Machine-learning estimates, not calculations

Calculations on Cmc21 Sr2Nb2O7(010) on Pm-3m Ca3SnO(110) with ML-r²SCAN+rVV10 yield a work per unit area to separate the interface into two free surfaces of 1.17 J/m^2. With ML-r²SCAN+rVV10, we obtain for a ScGe(010) [Cmcm]/Hf(0001) [P6₃/mmc] junction a work per unit area to separate the interface into two free surfaces of 2.69 J/m^2. With ML-r²SCAN+rVV10, we obtain for a NbIr(110) [P4/mmm]/BiOBr(001) [P4/nmm] junction (remark: this method failed a lab check: work of separation) a work per unit area to separate the interface into two free surfaces of 0.84 J/m^2. Calculations on an In(001) [I4/mmm]/Y₂C(10-14) [R-3m] junction with ML-r²SCAN+rVV10 yield a work per unit area to separate the interface into two free surfaces of 1.81 J/m^2.